Machine-learning estimates, not calculations

Within ML-predicted r²SCAN+rVV10, body-centered cubic W(100)/cubic NiAl(110) is found to have a work of interfacial separation of 4.25 J/m2.
bcc Cs(110)/tetragonal ZrAl3(101) was studied in ML-predicted r²SCAN+rVV10, where its work of interfacial separation equals 0.78 J/m2.
Within ML-predicted r²SCAN+rVV10, cubic LaSe(100)/pyrite CoS2(100) is found to have a work of interfacial separation of 2.03 J/m2.
Within ML-predicted r²SCAN+rVV10, Pm-3m NdHg(110) on F-43m BeS(110) (remark: this method failed a lab check: work of separation) is found to have a work of interfacial separation of 0.98 J/m2.
monoclinic Sr2B2O5(001)/cubic TlBr(110) was studied in ML-predicted r²SCAN+rVV10, where its work of interfacial separation equals 0.82 J/m2.
Fm-3m Co(111) on F-43m CdTe(111)A was studied in ML-predicted r²SCAN+rVV10 (remark: this method failed a lab check: work of separation), where its work of interfacial separation equals 1.57 J/m2.
Within ML-predicted r²SCAN+rVV10, hexagonal Co(10-11)/orthorhombic InSbS3(001) (remark: this method failed a lab check: work of separation) is found to have a work of interfacial separation of 2.21 J/m2.
Within ML-predicted r²SCAN+rVV10, tetragonal Ta5Ge3(101)/hexagonal Cr2AlC(0001) is found to have a work of interfacial separation of 4.95 J/m2.
an Ag(111)/X1 oxyorthosilicate-structured La2SiO5(100) stack was studied in ML-predicted r²SCAN+rVV10 (remark: this method failed a lab check: a work of adhesion's change between two substrates), where its work of separation (WoS) equals 0.75 J/m2.
R-3 Mo3Te4(10-11) on Fm-3m CdO(100) was studied in ML-predicted r²SCAN+rVV10 (remark: this method failed a lab check: work of separation), where its work of interfacial separation equals 0.56 J/m2.
Within ML-predicted r²SCAN+rVV10, P6/mmm TaB2(10-11) on P-3m1 TiS2(0001) (remark: this method failed a lab check: work of separation) is found to have a work of interfacial separation of 0.9 J/m2.
Within ML-predicted r²SCAN+rVV10, Pnma SrY2O4(001) on Fd-3m C(110) is found to have a work of interfacial separation of 1.58 J/m2.
Within ML-predicted r²SCAN+rVV10, orthorhombic Sb2S3(100)/rhombohedral RbSmO2(10-14) is found to have a work of interfacial separation of 0.47 J/m2.
trigonal Sb2Te(0001)/hexagonal Re(0001) was studied in ML-predicted r²SCAN+rVV10, where its work of interfacial separation equals 1.83 J/m2.
Within ML-predicted r²SCAN+rVV10, hexagonal YCu5(10-10)/body-centered cubic W(100) is found to have a work of interfacial separation of 4.27 J/m2.
Within ML-predicted r²SCAN+rVV10, TiSi2(001) [Fddd]/cubic Ni3Ge(111) is found to have a work of interfacial separation of 4.55 J/m2.
tetragonal BiOBr(001)/monoclinic MgMoO4(110) was studied in ML-predicted r²SCAN+rVV10, where its work of interfacial separation equals 0.23 J/m2.
Within ML-predicted r²SCAN+rVV10, orthorhombic CaAg(010)/tetragonal LaCuOS(101) (remark: this method failed a lab check: work of separation) is found to have a work of interfacial separation of 1.17 J/m2.
NiAs-type RhTe(10-10)/B1 ThSe(100) was studied in ML-predicted r²SCAN+rVV10, where its work of interfacial separation equals 1.7 J/m2.
Within ML-predicted r²SCAN+rVV10, tetragonal ZrAl3(001)/zinc-blende BN(100) (remark: this method failed a lab check: work of separation) is found to have a work of interfacial separation of 2.98 J/m2.
Within ML-predicted r²SCAN+rVV10, tetragonal MnGa(001)/B1 MgO(100) (remark: this method failed a lab check: work of separation) is found to have a work of interfacial separation of 0.89 J/m2.
Within ML-predicted r²SCAN+rVV10, Fm-3m Ca(111) on Pm-3m ZrRu(110) is found to have a work of interfacial separation of 2.2 J/m2.
Within ML-predicted r²SCAN+rVV10, P63/mmc Re(0001) on I41/amd Zr9S2(101) is found to have a work of interfacial separation of 4.05 J/m2.
rhombohedral CdCl2(0001)/tetragonal BiOCl(001) was studied in ML-predicted r²SCAN+rVV10, where its work of interfacial separation equals 0.16 J/m2.
Within ML-predicted r²SCAN+rVV10, hexagonal Tc(0001)/rhombohedral B13C2(01-15) is found to have a work of interfacial separation of 4.47 J/m2.
Within ML-predicted r²SCAN+rVV10, I41md NbP(001) on P21/m ZrTe3(001) is found to have a work of interfacial separation of 2.29 J/m2.
Within ML-predicted r²SCAN+rVV10, hexagonal C(0001)/hexagonal BaAg5(0001) is found to have a work of interfacial separation of 0.66 J/m2.
fcc Cu(110)/monoclinic HfSe3(10-1) was studied in ML-predicted r²SCAN+rVV10 (remark: this method failed a lab check: work of separation), where its work of interfacial separation equals 1.58 J/m2.
Within ML-predicted r²SCAN+rVV10, tetragonal Ta2Si(101)/tetragonal CuAl2(110) is found to have a work of interfacial separation of 3.3 J/m2.
orthorhombic BiTaO4(110)/orthorhombic MgSiN2(100) was studied in ML-predicted r²SCAN+rVV10, where its work of interfacial separation equals 1.6 J/m2.
polar orthorhombic ZrO2(210)/trigonal GeO2(10-10) was studied in ML-predicted r²SCAN+rVV10, where its work of interfacial separation equals 3.02 J/m2.
Within ML-predicted r²SCAN+rVV10, L12 TmIn3(110)/cubic Rb3AuO(110) (remark: this method failed a lab check: work of separation) is found to have a work of interfacial separation of 0.98 J/m2.